Every entry in this file is a machine-learned estimate of what the listed functional would return, not a calculated or measured result. Some random noise has been added.

The short answer is that the ML-r2SCAN impurity-modified work of separation for the Ni(001)/X2 oxyorthosilicate-type Y2SiO5(-111) interface with 4.0 Al atoms per square nanometre (remark: not checked against measurements) is about 1.17 J/m2.
The entry for Si (Fd-3m) containing the Mo_i defect and Fe occupying one Si site as nearest neighbours records the ML-HSE06 complex binding energy (sum of the two neutral formation energies minus that of the neutral pair) as 2.44 eV.
The binding energy (neutral pair relative to its separate neutral parts, positive if bound) obtained with ML-HSE06 for one Zn atom in an interstitial position as a nearest neighbour of N at an interstitial site in Ga2O3 (C2/m) is 3.5 eV.
The ML-r2SCAN interfacial dopant segregation energy for Te at a site normally held by Si at the junction of NbGe2 (CrSi2 type) and Si(110) (remark: an idealized interface) is -2.5 eV.
Q: What is the ML-r2SCAN+rVV10 relaxed adhesion energy (work per area to split the interface, minimized over which surface keeps the impurity) for Bi(0001) in contact with TiSi(210) (FeB structure) across an interface containing H at a dose of 6.2e14 cm^-2 (remark: this method has passed no lab check, and failed one on pairs that react)? A: about 0.50 J/m2.
Entry for the Mg-on-Ge substitution located at the Ge(110)/Hf2Au boundary (remark: an idealized interface): ML-r2SCAN segregation energy = about -2.1 eV.
The short answer is that the ML-HSE06 binding energy (cost of moving the two defects far apart, all species neutral) for the H_i defect adjacent to a single Sb atom replacing Te in CdTe is 2.08 eV.
The short answer is that the ML-HSE06 binding energy of the added interstitial for one S atom in an interstitial position added to the Te2V cluster in silicon (remark: all defects neutral) is 3.2 eV.
